Predictions of a model fitted to DFT for possibly hypothetical materials (not calculations).

## Ho1 In1 (Pm-3m)
ML-r2SCAN results
T_vis of a 10 nm film: 17.0 %